compound & space group & system & theory & result \\
\hline
C₄F₈Br₂CoO₂ & C2/c & at 300 K & ML-r²SCAN+rVV10 & lattice thermal conductivity without isotope scattering 1.08 W/m-K \\
Y₃O₃TeCl & R3m & at 300 K & ML-r²SCAN & lattice thermal conductivity without isotope scattering 4.6 W/m-K \\
Rb₂Mg₂Si₂O₇ & P3̄1m & at 300 K & ML-r²SCAN & lattice thermal conductivity without isotope scattering 6.9 W/m-K \\
Sr₄O(SeO₃)Se₂ & Pm & at 300 K & ML-r²SCAN & lattice thermal conductivity without isotope scattering 1.61 W/m-K \\
SrCo₇F₁₆ & P1 & at 300 K & ML-r²SCAN+U & lattice thermal conductivity without isotope scattering 2.48 W/m-K \\
SmIn2O4Br & P4/mmm & at 300 K & ML-r²SCAN & lattice thermal conductivity without isotope scattering 7.3 W/m-K \\
SnGe₂O₅ & P3̄ & at 300 K & ML-r²SCAN & lattice thermal conductivity without isotope scattering 4.9 W/m-K \\
MgMnF₄ & P2₁/c & at 300 K & ML-r²SCAN+U & lattice thermal conductivity without isotope scattering 7.0 W/m-K \\
Be3Mn4Ti3O12Se & P-43n & at 300 K & ML-r²SCAN+U & lattice thermal conductivity without isotope scattering 9.5 W/m-K \\
InGeTe₃ & P3̄1m & at 300 K & ML-r²SCAN+rVV10 & lattice thermal conductivity without isotope scattering 1.78 W/m-K \\
CsBiCdTe3 & Cmcm & at 300 K & ML-r²SCAN+rVV10 & lattice thermal conductivity without isotope scattering 0.64 W/m-K \\
SnPb₂O₃ & P4₂nm & at 300 K & ML-r²SCAN+rVV10 & lattice thermal conductivity without isotope scattering 2.94 W/m-K \\
Na₂Sr₅LiBiSb₄ & P2₁/m & temperature: 300 & ML-r²SCAN+rVV10 & average lattice thermal conductivity κ_L at 300 K without isotope scattering (Boltzmann transport equation, r2SCAN) 1.23 W/m-K \\
SrU₂S₅ & P6₃cm & - & ML-r²SCAN & average lattice thermal conductivity κ_L at 300 K without isotope scattering (Boltzmann transport equation, r2SCAN) 1.93 W/m-K \\
CdSiO3 & R-3 & - & ML-r²SCAN & average lattice thermal conductivity κ_L at 300 K without isotope scattering (Boltzmann transport equation, r2SCAN) 10.3 W/m-K \\
NaY₂RuO₆ & P1̄ & at 300 K & ML-r²SCAN & lattice thermal conductivity without isotope scattering 4.0 W/m-K \\
Cs₂AgGa₃Se₆ & C2/c & temperature: 300 & ML-r²SCAN & average lattice thermal conductivity κ_L at 300 K without isotope scattering (Boltzmann transport equation, r2SCAN) 0.35 W/m-K \\
La₉Y₂BiO₁₈ & Ia3̄ & temperature: 300 & ML-r²SCAN & average lattice thermal conductivity κ_L at 300 K without isotope scattering (Boltzmann transport equation, r2SCAN) 3.10 W/m-K \\
CaAlBO₄ & P2₁ & - & ML-r²SCAN & average lattice thermal conductivity κ_L at 300 K without isotope scattering (Boltzmann transport equation, r2SCAN) 4.3 W/m-K \\
Ba4N2S & Cmcm & at 300 K & ML-r²SCAN & lattice thermal conductivity without isotope scattering 1.02 W/m-K \\
BaPbB₁₂O₈N₈ & C2 & temperature: 300 & ML-r²SCAN & average lattice thermal conductivity κ_L at 300 K without isotope scattering (Boltzmann transport equation, r2SCAN) 8.7 W/m-K \\
ScS₂ & P222₁ & - & ML-r²SCAN+rVV10 & average lattice thermal conductivity κ_L at 300 K without isotope scattering (Boltzmann transport equation, r2SCAN) 3.4 W/m-K \\
BeLiF₄ & I4/mcm & at 300 K & ML-r²SCAN & lattice thermal conductivity without isotope scattering 2.91 W/m-K \\
La₂Ho₃ReS₂O₈ & Amm2 & at 300 K & ML-r²SCAN & lattice thermal conductivity without isotope scattering 3.9 W/m-K \\